Predictions of a model fitted to DFT for materials that may not exist (not simulated directly):

Crystal & Space group & Functional & m* (hole polaron) [m_e] \\
\hline
SnBaOTe & Pnma, No. 62 & ML-r2SCAN+rVV10 and r2SCAN & 0.77 \\
Sr$_4$As$_2$O & I4/mmm, No. 139 & ML-r2SCAN & 1.40 \\
BaB$_5$O$_7$N & Pna2$_1$, No. 33 & ML-r2SCAN & 17.9 \\
Gd3CuO2S3 & Pnma & ML-r2SCAN & 1.21 \\
perovskite ScNdO$_3$ & - & ML-r2SCAN & 5.4 \\
CsYMo2O8 & Pccm & ML-r2SCAN & 11.1 \\
GaNi$_2$Zr$_2$Sb & I$\bar{4}$2d, No. 122 & ML-r2SCAN & 1.40 \\
Mo$_2$SnO$_8$ & C2/m, No. 12 & ML-r2SCAN+rVV10 and r2SCAN & 7.0 \\